Be2B2O5 in C2 | ML-r2SCAN meta-GGA | ε_elec from r2SCAN 2.9
Fm-3m KBr(100) with a Pnnm PtGe2(010) overlayer, lattice match 2 | ML-r2SCAN+rVV10 with HSE06 band edges (remark: this method failed a lab check) | n-type Schottky barrier 2.4 eV